Here, Al<sub>4</sub>Si<sub>2</sub>S<sub>3</sub>O<sub>7</sub> has an ML-estimated energy gap of 5.24 eV.
Product: Li<sub>4</sub>Ag<sub>3</sub>Sn<sub>2</sub>B<sub>3</sub>O<sub>12</sub>
ML-estimated band gap: 3.15 electron volts
% Zr0.73Sc0.27S1.9174: ML-estimated fundamental gap = 2.00 electronvolts
One useful number: RbGaGe<sub>3</sub>Se<sub>8</sub> has an ML-estimated band gap of 1.7 electronvolts.